At the ML-r2SCAN+rVV10 level, amorphous silicon potassium barium oxide (K/(Si+K+Ba) = 0.21, Ba/(Si+K+Ba) = 0.2) (remark: a learned potential made the glass) shows a mass density ρm of 3.14 g/cm³.
At the ML-PBEsol+U level, La4FeOS6 (P63mc) (remark: without LO-TO splitting) shows a highest-frequency Γ mode without LO–TO splitting of 393 cm⁻¹.
According to ML-r2SCAN meta-GGA, amorphous Si74Y15Al11 oxynitride with 23% N (remark: a learned potential made the glass) has a static dielectric constant of 7.38.
According to ML-r2SCAN meta-GGA, amorphous P57Co22Zr12Ge9 oxide (remark: a learned potential made the glass) has a static dielectric constant of 7.22.
According to ML-HSE06 + spin-orbit coupling, AlAs0.125Sb0.875/In0.6875Ga0.3125As0.1875P0.8125 on InP(110) (remark: this method failed a lab check) has a ΔEv (AlAs0.125Sb0.875 relative to In0.6875Ga0.3125As0.1875P0.8125) of 0.68 eV.
According to ML-r2SCAN+rVV10, the ZrSiSe/GeS monolayer contact has an ideal work of separation (unrelaxed) of 0.30 J/m².
At the ML-r2SCAN meta-GGA level, orthorhombic SrCrTeO6 (Fddd, #70) (remark: without LO-TO splitting) shows a highest-frequency Γ mode without LO–TO splitting of 772 cm⁻¹.
According to ML-r2SCAN meta-GGA, the AlGaN2 (0001)/Pd5In3 interface has an interfacial energy γ of 1.66 J/m².
According to ML-r2SCAN meta-GGA, monoclinic Ca3Au2Ge4 (C2/m, #12) has a ΔHf of -0.68 eV atom⁻¹.
According to ML-r2SCAN+rVV10, Ti (0001) on a brookite-type TiO2 (001) substrate (remark: this method failed a lab check) has an ideal work of separation of 3.42 J/m².
According to ML-HSE06 + spin-orbit coupling, In0.125Al0.3125Ga0.5625N/Al0.375Ga0.625N on Al0.3125Ga0.6875N(0001) (remark: this method failed a lab check) has a ΔEc (Al0.375Ga0.625N relative to In0.125Al0.3125Ga0.5625N) of 0.48 eV.
At the ML-HSE06 hybrid DFT level, triclinic Ca3Y3N5 (P-1, #2) shows a predicted band gap of 1.40 eV.